Surrogate-model predictions

ML-r2SCAN+rVV10 gives HfTe3(001) on a SrTiO3(100) substrate (remark: this method failed a lab check: work of separation) a work of separation of 0.5 J/m².

ML-r2SCAN+rVV10 gives Pm-3m ZrRu(110) on P4/mmm CoPt(101) a work of separation of 4.5 J/m².

ML-r2SCAN+rVV10 predicts that Zr5Te4(110) on a Rb2ZnCl4(010) substrate (remark: this method failed a lab check: work of separation) has a work of separation of 0.5 J/m².

ML-r2SCAN+rVV10 predicts that NbTe4(100) on an Ir(111) substrate has a work of separation of 1.7 J/m².